Estimates, from a fitted model

// BaSO2: ML-estimated fundamental gap is 3.32 eV
ML-estimated band gap energy of Cs3PrBr6 at 300 K: 6.7 eV
Input parameters for RbBe2Al3O7: ML-estimated band gap = 6.59 eV
Properties of AgSb(SeS3)2
ML-estimated band gap E_g: 3.37 electron volts
The ML-estimated band gap of ZnBr1.84Cl0.16 is 5.54 eV.
Properties of Cs0.15K1.85V3O8 (P4bm)
ML-estimated band gap: 0.50 electron-volts
% RbDyZnTe3: ML-estimated band gap = 2.0 eV
% Ge0.5Si0.5O2: ML-estimated band gap = 6.28 eV